{"compound": "ordered SiTe1.5S0.5", "space_group": "#8", "method": "ML-GW (G0W0 from r2SCAN)", "predicted energy gap [eV]": 2.13}
{"compound": "Cu2HgGeSeTe3", "space_group": "Cm", "method": "ML-GW (G0W0 from HSE06)", "predicted energy gap [eV]": 0.31}
{"compound": "AgCe2Rb3Se6", "space_group": "#12", "method": "ML-hybrid DFT (HSE06)", "predicted energy gap [eV]": 1.45}
{"compound": "HfNaCsSe3", "space_group": "#63", "method": "ML-hybrid DFT (HSE06)", "predicted energy gap [eV]": 2.22}
{"compound": "EuSr3Ra4F16", "space_group": "#15", "method": "ML-hybrid DFT (HSE06)", "predicted energy gap [eV]": 2.73}
{"compound": "TlZnPO4", "space_group": "P21", "method": "ML-hybrid DFT (HSE06)", "predicted energy gap [eV]": 5.12}
{"compound": "SnInRbF6", "space_group": "#15", "method": "ML-hybrid DFT (HSE06)", "predicted energy gap [eV]": 4.58}
{"compound": "Ba2AgAs", "space_group": "Fm-3m", "method": "ML-hybrid DFT (HSE06)", "predicted energy gap [eV]": 0.49}
{"compound": "BaAlIO6", "space_group": "P312", "method": "ML-hybrid DFT (HSE06)", "predicted energy gap [eV]": 4.77}
{"compound": "Ca2Ni3IrSn4", "space_group": "P-4m2", "method": "ML-hybrid DFT (HSE06)", "predicted energy gap [eV]": 0.00}
{"compound": "H24C15S2N2O7", "space_group": "#1", "method": "ML-G0W0 with spin-orbit coupling", "predicted energy gap [eV]": 6.62}
{"compound": "ReNa4O6", "space_group": "#167", "method": "ML-hybrid DFT (HSE06)", "predicted energy gap [eV]": 1.97}